Estimates for ideal, clean interfaces

## Pm-3m TaIr3 (110) grown on I41/amd YSi2 (001)
ML-r2SCAN+rVV10 results
work of separation W_sep: 5.4 J/m²